# Machine-learning estimates for real and hypothetical materials

ML-r²SCAN+rVV10 gives C6H4Cu2N2O2 (Ama2) (remark: without LO-TO splitting) a highest Γ-point phonon frequency of 3292 cm⁻¹.
ML-DFT-r2SCAN predicts that Ti$_2$Te$_3$ (P6$_3$/m, no. 176) (remark: without LO-TO splitting) has a highest Γ-point phonon frequency of 263 cm⁻¹.
ML-r²SCAN+U gives GdVNiAs2O10 (P42/m) (remark: without LO-TO splitting) a highest Γ-point phonon frequency of 877 cm⁻¹.
ML-r²SCAN+rVV10 gives MgSe (F-43m) (remark: without LO-TO splitting) a highest Γ-point phonon frequency of 278 cm⁻¹.
ML-r²SCAN+rVV10 predicts that MgSb$_2$S$_4$ (Pbam, no. 55) (remark: without LO-TO splitting) has a highest Γ-point phonon frequency of 356 cm⁻¹.
ML-DFT-r2SCAN gives TaAg$_2$ (Cmcm, no. 63) (remark: without LO-TO splitting) a highest Γ-point phonon frequency of 203 cm⁻¹.
ML-r²SCAN+U predicts that MnSe (P63mc) (remark: without LO-TO splitting) has a highest Γ-point phonon frequency of 227 cm⁻¹.
ML-r²SCAN+rVV10 predicts that SnSiS$_4$ (P$\bar{4}$2c, no. 112) (remark: without LO-TO splitting) has a highest Γ-point phonon frequency of 560 cm⁻¹.
ML-r²SCAN+U gives Ni2WTeO6 (R3) (remark: without LO-TO splitting) a highest Γ-point phonon frequency of 797 cm⁻¹.
ML-r²SCAN+U gives ZnWF6 (R-3) (remark: without LO-TO splitting) a highest Γ-point phonon frequency of 647 cm⁻¹.
ML-DFT-r2SCAN predicts that Sr$_3$B$_2$N$_4$ (Cmmm, no. 65) (remark: without LO-TO splitting) has a highest Γ-point phonon frequency of 1816 cm⁻¹.
ML-DFT-r2SCAN predicts that NaN3 (R-3m) (remark: without LO-TO splitting) has a highest Γ-point phonon frequency of 2229 cm⁻¹.